crystal & space group & functional & estimated energy gap [eV] \\
\hline
Al3TiZr5 & P63/mcm, No. 193 & ML-r2SCAN meta-GGA & 0.0 \\
TiAlBiSrO6 & R3, No. 146 & ML-r2SCAN meta-GGA & 3.3 \\
Bi3MnBa3K & P4/nmm, No. 129 & ML-r2SCAN meta-GGA & 0.5 \\
Ca2Ti2SbAs & I4mm & ML-r2SCAN meta-GGA & 0.0 \\